Approximate values: calculated results with some random noise added.

With the approximate dielectric-dependent hybrid with spin–orbit coupling functional, the hole barrier from the first layer into the second for a CaxPb1−xZrO3 (x = 0.5)/Sr0.5Ca0.5Zr0.75Ti0.25O3 heterostructure, (001) orientation, at the in-plane lattice constant of Sr0.5Ca0.5Zr0.75Ti0.25O3 works out to 1.27 eV.
The free energy of segregation to grain boundaries that approximate DFT-r2SCAN assigns to Te in Co at 800 K is about -1.09 eV.
With the approximate DFT-r2SCAN functional, the free energy of segregation to grain boundaries for the W(C) alloy at 700 K works out to -2.94 eV.
With approximate r²SCAN+rVV10 with HSE06 band edges, the electron barrier from the lower sheet into the upper for CdBr2 on MoSi2N4 is -0.17 eV.
